Task: estimate the ML-DFT-r2SCAN result for Ca3Mg3Rh2Au (P-62m) (remark: probably metallic, and in good metals electrons carry most of the heat).
Answer: amorphous limit of the lattice thermal conductivity 0.634 W/(m K)

Q: What does ML-DFT-r2SCAN give for Zr4PdCu2Ag (R-3m)?
A: The lowest of the three principal unscreened plasma energies is 3.50 eV.

Q: What does ML-DFT-r2SCAN give for Bi2Ni3Sc (Cmmm)?
A: The ħω_p (intraband, unscreened) is 3.82 eV.

Task: estimate the ML-r2SCAN+rVV10 shifted to the HSE06 gap result for FrRbGeOSeS (C2/m).
Answer: absorption threshold for vertical transitions at α = 1 μm⁻¹ 3.91 eV

Q: What does ML-r2SCAN+U+rVV10 and HSE06 give for Co(NH3)2Br2 (C2/m)?
A: The electronic polarizability is 13.3 Å³ per formula unit.

Task: estimate the ML-DFT-r2SCAN result for ordered Mg0.5Zn0.5GeO3 (C2/c).
Answer: F_vib including zero-point energy at 100 K 72.7 meV per atom

Q: What does ML-r2SCAN+rVV10 give for Lu5Ni4 (P63/mcm)?
A: The density of states at the Fermi level is 0.70 per eV per atom.

Q: What does ML-DFT-r2SCAN give for YPdAl5 (P4/mmm)?
A: The stiffness coefficient c33 is 192 GPa.